Approximate values: calculated results with some random noise added.

Evaluating the dopant energy in bulk In0.5Al0.5As relative to bulk In0.5Ga0.5As for F as an interstitial at the interface of In0.5Al0.5As on In0.5Ga0.5As(001) (1.44×10¹⁴ per cm²) with approximate HSE06 gives -0.69 eV.
In approximate HSE06 + spin-orbit coupling, the electron Schottky barrier shift ΔφBn associated with wide sample 4 of the contact of amorphous Ti0.50Si0.50 on silicon with Si replaced by In at plane 2, site 2 (4 Si neighbours) is about 0.2 eV.
With exchange and correlation described by approximate HSE06, the energy of an interstitial at the interface relative to the main interface site for O in an interfacial interstitial site of the Si0.5Ge0.5/Si(111) heterostructure (2D concentration of 1.95×10¹⁴ atoms per cm²) (remark: the alloy is an ordered stand-in) is about 0.00 eV.
For reference, the approximate r2SCAN work per unit area to separate the interface without relaxation for the crystalline HfTa/a-Al2O3 interface, interfacial oxygen 4.5 nm⁻² (remark: a learned potential made the glass) is about 3.1 J/m2.
Within approximate r2SCAN, the metastable (+/0) thermodynamic transition level above the valence band edge for As on Te's site next to P on Te's site in zinc-blende CdTe (F-43m) (remark: a lower state of As_Te–P_Te(+1) may be missing) comes to 0.2 eV.
The table lists the approximate r2SCAN+rVV10 with HSE06 band edges valence-band offset (Sb2Se3 minus CaZn2As2) for the orthorhombic antimony selenide (101)/trigonal CaZn2As2(10-11) heterojunction as about -1.18 eV.
[approximate HSE06] The metastable (3+/2+) thermodynamic transition level below the conduction band edge for N at the O position adjacent to a H interstitial in anatase O2Ti is about 2.32 eV.
Density functional theory with approximate r2SCAN+rVV10 puts the work of interfacial separation per unit area for Ag(001) on B-ended VB2(0001) (aluminium diboride structure) at about 2.31 J/m2.
